Estimates, from a fitted model

For each compound: ML-estimated energy gap [electronvolts]; ML-estimated heat conductivity [W m⁻¹ K⁻¹]
Sc<sub>2</sub>Se<sub>3</sub> 1.52 2.88
La<sub>3</sub>Ti<sub>6</sub>N<sub>11</sub> 1.25 4.32
Si<sub>0.6</sub>C<sub>2.4</sub>N<sub>4</sub> (Fd-3m) 5.60 13.3
Cs<sub>1.96</sub>Tl<sub>0.04</sub>HgSe<sub>2</sub> 2.65 0.413
Ce<sub>0.3</sub>La<sub>0.7</sub>TmS<sub>3</sub> 1.54 1.04
SrHgSnSe4 2.06 0.52
EuHgGeS4 2.35 1.06
Er0.18Pr2.82WCl3O6 3.46 1.37